These calculated values have been blurred a little, so none is exact

Mg on Hf's site next to Sc on Hf's site in monoclinic HfO2 was studied in approximate HSE06, where its Fermi-level-dependent binding energy at the conduction band's bottom equals -0.23 eV.